Surrogate-model predictions

1. PtGe2(010) (Pnnm)/InGaAs2(001) (P-4m2) [zincblende (100)]: estimated r2SCAN+rVV10 (remark: this method failed a lab check: work of separation) work of separation 1.4 J/m²
2. Cd(0001) (P63/mmc)/Fe3Si(111) (Fm-3m): estimated r2SCAN+rVV10 work of separation 2.1 J/m²